# ML estimates for known or invented materials (not simulated directly)

ML-r2SCAN+rVV10 gives a cubic Nb<sub>3</sub>Au (111)/orthorhombic CaSc<sub>2</sub>O<sub>4</sub> (101) stack (remark: this method failed a lab check) a W<sub>sep</sub> of 2.2 J/m^2.
ML-r2SCAN+rVV10 predicts that a hexagonal Nb<sub>3</sub>S<sub>4</sub> (11-20)/cubic CaO (100) stack (remark: this method failed a lab check) has a W<sub>sep</sub> of 0.6 J/m^2.
ML-RPBE predicts that the (0001) face of trigonal TiGaN<sub>2</sub> (space group P3m1) has an E<sub>ad</sub> of O using RPBE of -0.1 eV.
ML-r2SCAN+rVV10 predicts that amorphous Al<sub>2</sub>O<sub>3</sub>/Nb<sub>2</sub>O<sub>5</sub>-doped SiO<sub>2</sub> (17.8 mol% Al<sub>2</sub>O<sub>3</sub> and 4.9 mol% Nb<sub>2</sub>O<sub>5</sub>) (remark: a learned potential made the glass) has a Young's modulus of elasticity of 73 GPa.
an ML model of the study of adsorption in HSE06+D4 (starting from r2SCAN's structures) gives the (001) surface of Ti3NbIn3SnPd8 (space group P4/nmm) an energy of adsorption of chlorine from D4-corrected HSE06 of -0.8 eV.
ML-DFT (r2SCAN) predicts that orthorhombic Be<sub>2</sub>Rh<sub>3</sub>Er (space group Imma) has a shear modulus of 67 GPa.
ML-hybrid DFT (HSE06) predicts that a-Ge<sub>30</sub>Sb<sub>17</sub>Se<sub>17</sub>Si<sub>12</sub>Te<sub>24</sub> (remark: a learned potential made the glass) has an estimated E<sub>g</sub> excluding tail states of 1.4 eV.
ML-HSE06 + SOC predicts that the interface of Al<sub>0.4375</sub>In<sub>0.5625</sub>As with Al<sub>0.625</sub>In<sub>0.375</sub>As on a (001) GaSb substrate (remark: this method failed a lab check) has a valence band discontinuity ΔE<sub>v</sub> (positive if higher in the first layer) of 0.0 eV.